Learned estimates of DFT results for real and hypothetical materials (not calculations):

Task: estimate the ML-r2SCAN+rVV10 result for In2AlSnS6 (space group C2/c, No. 15).
Answer: cohesive energy with spin-orbit coupling 3.75 eV/atom

Q: What does ML-r²SCAN give for ordered Al0.25In0.75Co5SiOs3 (space group Cm, No. 8)?
A: The magnetisation is 0.640 T.